Machine-learning estimates, not calculations

surrogate r2SCAN gives the interstitial Fe atom [0] in Al2O3 (corundum) a kinetic barrier to long-range diffusion of 2.15 eV. ML-estimated HSE06 predicts that one Na atom in an interstitial position in the first coordination shell of interstitial N in hexagonal La2O3 has a binding energy at E_F = mid-gap of 0.41 eV.